These calculated values have been blurred a little, so none is exact

With approximate r2SCAN, we obtain for Sn migration by the interstitial mechanism in HfO2 in Pca21 (polar orthorhombic, charge 0) a barrier to migration in the [1 0 0] direction of 1.41 eV.